Learned estimates of DFT results (not first-principles results).

* Nb$_{5}$Sb in Cmmm: ML-DFT-r2SCAN rms electron group velocity at E$_{F}$ 3.78 ×10⁵ m/s